Properties predicted by machine learning (not calculations):

compound  symmetry  method  remark  result
Fe5RuO4  P2/m  ML-DFT-r2SCAN  -  formation enthalpy -0.9 eV per atom
Zn0.5625Cd0.4375S0.75Te0.25/AlAs0.875P0.125 heterojunction (substrate: AlAs(110))  -  ML-HSE06 + SOC  this method failed a lab check  valence band offset ΔE_v (positive if lower in AlAs0.875P0.125) -0.2 eV